Approximate values from a learned model for possibly hypothetical materials

GaP(110) covered by V2GaC(0001)
functional: ML-r2SCAN+rVV10 with HSE06 band edges
remark: this method failed a lab check
electron injection barrier: 0.99 eV

WSe2(0001) covered by Mo2N(001)
functional: ML-r2SCAN+rVV10 with HSE06 band edges
remark: this method failed a lab check
electron injection barrier: 0.40 eV

Lu2Si2O7(110) covered by Ag(100)
functional: ML-r2SCAN+rVV10 with HSE06 band edges
remark: this method failed a lab check
electron injection barrier: 2.33 eV

Mg4Nb2O9(0001) covered by WN(0001)
functional: ML-r2SCAN+rVV10 with HSE06 band edges
remark: this method failed a lab check
electron injection barrier: 0.95 eV

Ga2Te5(121) covered by HfSi2(010)
functional: ML-r2SCAN+rVV10 with HSE06 band edges
remark: this method failed a lab check
electron injection barrier: 0.64 eV

InGaSb2(001) [zincblende (100)] covered by CuAu(001)
functional: ML-r2SCAN+rVV10 with HSE06 band edges
remark: this method failed a lab check
electron injection barrier: 0.06 eV

I-4 Ni3P(110) on I41/amd Mg2NF(001)
functional: ML-r2SCAN+rVV10 with HSE06 band edges
remark: this method failed a lab check
electron injection barrier: 1.73 eV

Pm-3m HoHg(111) on Fm-3m SrO(100)
functional: ML-r2SCAN+rVV10 with HSE06 band edges
remark: this method failed a lab check; 4f levels left out
electron injection barrier: 0.40 eV

R32 Ni3S2(10-11) on P-1 HfZrO4(001) [baddeleyite (001)]
functional: ML-r2SCAN+rVV10 with HSE06 band edges
remark: this method failed a lab check
electron injection barrier: 1.75 eV

Pa-3 PdAs2(100) on I4/m Ga2Te5(121)
functional: ML-r2SCAN+rVV10 with HSE06 band edges
remark: this method failed a lab check
electron injection barrier: 0.84 eV

ferroelectric orthorhombic HfO2(110) covered by VH2(110)
functional: ML-r2SCAN+rVV10 with HSE06 band edges
remark: this method failed a lab check
electron injection barrier: 2.08 eV

CeO2(110) covered by Pb(100)
functional: ML-r2SCAN+rVV10 with HSE06 band edges
remark: this method failed a lab check
electron injection barrier: 0.80 eV

Im-3m Nb(110) on R-3c IrF3(11-20)
functional: ML-r2SCAN+rVV10 with HSE06 band edges
remark: this method failed a lab check
electron injection barrier: 2.09 eV

CaMg2N2(10-11) covered by CoSi2(111), lattice match 3
functional: ML-r2SCAN+rVV10 with HSE06 band edges
remark: this method failed a lab check
electron injection barrier: 1.91 eV

C2/m CuAl(001) on P-3m1 HfS2(0001)
functional: ML-r2SCAN+rVV10 with HSE06 band edges
remark: this method failed a lab check
electron injection barrier: 0.24 eV

P6/mmm TiB2(0001) on R-3m Ba2NF(0001)
functional: ML-r2SCAN+rVV10 with HSE06 band edges
remark: this method failed a lab check
electron injection barrier: 1.48 eV